At the ML-r²SCAN+rVV10 level, PtS2 monolayer in contact with Sb(01-12) shows an unrelaxed work of separation W_sep of 0.39 J m⁻².
At the ML-r²SCAN+rVV10 level, monolayer BiOBr on NiSi2(111) shows an unrelaxed work of separation W_sep of 0.27 J m⁻².
At the ML-r²SCAN+rVV10 level, SnO monolayer in contact with Cu3Au(111) shows an unrelaxed work of separation W_sep of 1.19 J m⁻².
At the ML-r²SCAN+rVV10 level, GeS monolayer in contact with Pt(110) shows an unrelaxed work of separation W_sep of 3.66 J m⁻².
According to ML-r²SCAN+rVV10, ZrNCl monolayer in contact with NbC(100) has an unrelaxed work of separation W_sep of 0.64 J m⁻².
According to ML-r²SCAN+rVV10, α-In2Se3 monolayer (octahedral In down) in contact with TiC(100) has an unrelaxed work of separation W_sep of 0.57 J m⁻².
At the ML-r²SCAN+rVV10 level, WSi2N4 monolayer in contact with NiAl(110) shows an unrelaxed work of separation W_sep of 0.34 J m⁻².
At the ML-r²SCAN+rVV10 level, monolayer PtS2 on Co(0001) shows an unrelaxed work of separation W_sep of 1.61 J m⁻².
At the ML-r²SCAN+rVV10 level, monolayer α-In2Se3 (octahedral In down) on Co(10-10) shows an unrelaxed work of separation W_sep of 3.11 J m⁻².
According to ML-r²SCAN+rVV10, ZrS3 monolayer in contact with WSi2(110) has an unrelaxed work of separation W_sep of 1.77 J m⁻².
At the ML-r²SCAN+rVV10 level, monolayer GaSe on Cd(0001) shows an unrelaxed work of separation W_sep of 0.34 J m⁻².
At the ML-r²SCAN+rVV10 level, monolayer WS2 on Ta2Se shows an unrelaxed work of separation W_sep of 0.34 J m⁻².